Predictions of a model fitted to DFT (not calculations).

When Mn₂Nb₃Fe₃Ir₆Au₃ (Pmmm, #47) is calculated with ML-r²SCAN, the interband part of Im ε(ω) at a photon energy of 2 eV is 30.5.

When CuTi₄S₈ (P4̄m2, #115) is calculated with ML-r²SCAN, the interband part of Im ε(ω) at a photon energy of 2 eV is 11.0.

We ran ML-r²SCAN on Sr₂Zn₁₅In₂ (R3̄m, #166) and found that its interband part of Im ε(ω) at a photon energy of 2 eV is 38.8.

When Sr2PdCu3 (Fmmm) is calculated with ML-r²SCAN, the interband part of Im ε(ω) at a photon energy of 2 eV is 11.6.